| formula | symmetry | functional | result |
|---|---|---|---|
| RbLiScI5 | C2/c | ML-r²SCAN+rVV10 shifted to the HSE06 gap | Δn(589 nm) 0.04 |
| Cu15Al16U6Ca11Sr6 | Pm-3m, no. 221 | ML-DFT (r2SCAN) | density ρ 5.0 g/cm³ |